Machine-learning estimates for possibly hypothetical materials (not first-principles results)

With ML-DFT-HSE06, we obtain for the (101) surface of SrPr2ZnO5 in I4/mcm (from the bulk band edges) (remark: 4f levels left out) an ionization potential of 6.0 eV.